Estimates for ideal, clean interfaces

Ag₂O₃(010) deposited on Ge(100) was studied in ML-r2SCAN+rVV10, where its work of interfacial separation equals 5.3 J/m2. Within ML-r2SCAN+rVV10, TaS₃(102̄) deposited on RhSi(100) is found to have a work of interfacial separation of 0.8 J/m2. Within ML-r2SCAN+rVV10, I-42m V3S(101) on Pmmn Cu3Al(100) is found to have a work of interfacial separation of 2.8 J/m2. BaMg₂As₂(0001) deposited on KMgH₃(110) was studied in ML-r2SCAN+rVV10, where its work of interfacial separation equals 0.8 J/m2. Within ML-r2SCAN+rVV10, Ru(0001) on Na2O(110) (antifluorite structure) (remark: this method failed a lab check: a work of adhesion's change between two substrates) is found to have a work of separation (WoS) of 1.2 J/m2. Within ML-r2SCAN+rVV10, TiSb₂(110) deposited on MnPd(001) is found to have a work of interfacial separation of 2.7 J/m2. ε-GaSe(0001) deposited on ZrS₂(0001) was studied in ML-r2SCAN+rVV10, where its work of interfacial separation equals 0.3 J/m2. Within ML-r2SCAN+rVV10, MgCu₂(110) deposited on Sb₂Se₃(100) (remark: this method failed a lab check: work of separation) is found to have a work of interfacial separation of 1.4 J/m2. Within ML-r2SCAN+rVV10, LiPb(112̄0) deposited on δ-NbN(100) is found to have a work of interfacial separation of 1.1 J/m2. Within ML-r2SCAN+rVV10, Co₂B(101) deposited on Ru(0001) is found to have a work of interfacial separation of 4.9 J/m2. BaGeF₆(011̄2) deposited on ZnSe(110) was studied in ML-r2SCAN+rVV10, where its work of interfacial separation equals 0.4 J/m2. Im-3m Ir3Ge7(100) on Fm-3m HgPo(100) was studied in ML-r2SCAN+rVV10, where its work of interfacial separation equals 1.1 J/m2. P4/mmm NbRu(101) on F-43m BN(110) was studied in ML-r2SCAN+rVV10 (remark: this method failed a lab check: work of separation), where its work of interfacial separation equals 2.8 J/m2. Pm-3m SrTl(110) on F-43m ZnSe(110) was studied in ML-r2SCAN+rVV10 (remark: this method failed a lab check: work of separation), where its work of interfacial separation equals 1.1 J/m2. DyH₂(111) deposited on K₂Se₃(110) was studied in ML-r2SCAN+rVV10 (remark: this method failed a lab check: work of separation), where its work of interfacial separation equals 1.1 J/m2. Within ML-r2SCAN+rVV10, P6/mmm ThNi2(0001) on P63/mmc AlTi4N3(0001) is found to have a work of interfacial separation of 5.1 J/m2. Within ML-r2SCAN+rVV10, Mo₃B₂(100) deposited on WC(112̄0) is found to have a work of interfacial separation of 5.2 J/m2. SrSn(010) deposited on NbAs₂(201̄) was studied in ML-r2SCAN+rVV10, where its work of interfacial separation equals 1.3 J/m2. Within ML-r2SCAN+rVV10, Ba₃SiO₅(001) deposited on wurtzite CuI(112̄0) is found to have a work of interfacial separation of 0.5 J/m2. Within ML-r2SCAN+rVV10, CuAl(001) deposited on LiAlSi(110) (remark: this method failed a lab check: work of separation) is found to have a work of interfacial separation of 2.1 J/m2. Within ML-r2SCAN+rVV10, Mo(100) deposited on Sb₂Te(0001) is found to have a work of interfacial separation of 2.7 J/m2. Within ML-r2SCAN+rVV10, SrNbO₃(010) deposited on BaZrN₂(001) (remark: this method failed a lab check: work of separation) is found to have a work of interfacial separation of 3.2 J/m2. Fddd TiSi2(010) on P-3m1 TiSe2(0001) was studied in ML-r2SCAN+rVV10, where its work of interfacial separation equals 0.8 J/m2. CsCl(110) deposited on CaZrO₃(010) was studied in ML-r2SCAN+rVV10, where its work of interfacial separation equals 0.5 J/m2.